Surrogate-model predictions

Formula	Functional	Remark	Result
rutile-structured GeO₂(110) covered by Ga(010)	surrogate r2SCAN+rVV10	this method failed a lab check: a work of adhesion's change between two substrates	interfacial cleavage energy 1.51 J/m2
IrO₂(110) covered by Tl(0001)	surrogate r2SCAN+rVV10	this method has passed no lab check, and failed one on pairs that react	interfacial cleavage energy 1.71 J/m2
tetragonal WB(001) on a fcc Pt(100) substrate	surrogate r2SCAN+rVV10	-	work of separation (WoS) 4.8 J/m2
monoclinic Pt₃Si(111̄) on an α-Cr₂O₃(011̄2) substrate	surrogate r2SCAN+rVV10	this method failed a lab check: work of separation	work of separation (WoS) 1.73 J/m2
Cmcm ZrSi(010) on P4/nmm LaSF(001)	surrogate r2SCAN+rVV10	this method failed a lab check: work of separation	work of separation (WoS) 0.57 J/m2
tetragonal Ti₅Si₄(001) on a cubic ScAuSn(100) substrate	surrogate r2SCAN+rVV10	this method failed a lab check: work of separation	work of separation (WoS) 2.79 J/m2
fcc Pt(100) on a hexagonal Pm(0001) substrate	surrogate r2SCAN+rVV10	-	work of separation (WoS) 5.03 J/m2
cubic ScSe(100) on a monoclinic ZrTe₃(001) substrate	surrogate r2SCAN+rVV10	-	work of separation (WoS) 1.13 J/m2